The numbers that follow are not calculations or measurements: all are machine-learned estimates of what the specified method would give. Some random noise has been added.

According to estimated HSE06, the pair binding energy for 1L-WS2 with zinc substituting for W sitting right next to nitrogen substituting for S (remark: all defects neutral) equals 0.7 eV.
Going by estimated r2SCAN, the segregation energy for the Sr/SiGe(100) heterointerface hosting one tantalum atom in an interstitial position (remark: an idealized interface) should be -1.41 eV.
Estimated r2SCAN | selenium on a host lattice site where Fe3Si meets Si(111) (remark: an idealized interface) | bulk-to-interface segregation energy | -1.88 eV
The estimated HSE06 data give the binding energy (neutral pair from neutral constituents, positive = bound) for the C$_{As}$–Nb$_{In}$ center in CuAu-I ordered InGaAs$_2$ (P$\bar{4}$m2, ordered alloy phase) as 1.1 eV.
If estimated HSE06 is used for a defect pair of a substitutional Hf impurity at the Al site and a substitutional Sb impurity at the As site (Hf_Al–Sb_As) in zinc-blende aluminum arsenide, the resulting binding energy (positive means attraction) for neutral defects is about 0.3 eV.
Here the impurity-modified work of separation for the interface between Pt(001) and Sr-terminated SrHfO3(101) containing 3.0 atoms of chlorine per square nanometre (remark: this method failed a lab check: a work of adhesion's change between two substrates) is given by estimated r2SCAN+rVV10 as about 0.9 J/m².
The estimated HSE06 data give the E_b for neutral pair from neutral constituents (> 0 is attractive) for the Pt–Sr complex (Pt(Si)–Sr(Si)) in zinc-blende Si0.5Ge0.5 (F-43m, cubic, alloy in an ordered configuration) as 0.83 eV.
